Estimated by a model fitted to DFT

## TaMoN (001) on top of Hf (10-10)
ML-estimated r2SCAN+rVV10 results
work of interfacial separation: 3.28 J/m^2

## V3Sn (100) on top of AuZn (100)
ML-estimated r2SCAN+rVV10 results
work of interfacial separation: 2.96 J/m^2